# Output of a DFT surrogate

ML-r2SCAN+D3 run on non-crystalline CuGeTeSe (atomic ratio Cu:Ge:Te:Se = 12:16:29:43) (remark: a learned potential made the glass) finished: formation energy = -0.1 eV/atom
ML-r2SCAN+D3 run on non-crystalline SiAsSb (atomic ratio Si:As:Sb = 7:14:79) (remark: a learned potential made the glass) finished: formation energy = 0.0 eV/atom
ML-r2SCAN run on non-crystalline Si23.7Ta7.9Sr6O40.5N21.8 (remark: a learned potential made the glass) finished: formation energy = -2.3 eV/atom
ML-r2SCAN+D3 run on non-crystalline GeSiAsSe (atomic ratio Ge:Si:As:Se = 35:4:3:58) (remark: a learned potential made the glass) finished: formation energy = -0.2 eV/atom
ML-r2SCAN+D3 run on non-crystalline AlGaTeSe (atomic ratio Al:Ga:Te:Se = 16:7:19:58) (remark: a learned potential made the glass) finished: formation energy = -0.4 eV/atom
ML-r2SCAN+D3 run on non-crystalline SiAsSbTeSe (atomic ratio Si:As:Sb:Te:Se = 12:20:21:41:6) (remark: a learned potential made the glass) finished: formation energy = 0.0 eV/atom
ML-r2SCAN run on amorphous Al40As36La24 oxide (remark: a learned potential made the glass) finished: formation energy = -2.9 eV/atom
ML-r2SCAN run on amorphous Y79Ga21 oxide (remark: a learned potential made the glass) finished: formation energy = -3.3 eV/atom